Surrogate-model predictions

According to surrogate r2SCAN+rVV10, a Rh(111)/BeO(11−20) stack (remark: this method failed a lab check: a work of adhesion's change between two substrates) has a work of separation of 1.05 J/m².
According to surrogate r2SCAN+rVV10, R-3 MnTiO3(0001) on P63/mmc MgMoN2(0001) has a work of separation of 2.91 J/m².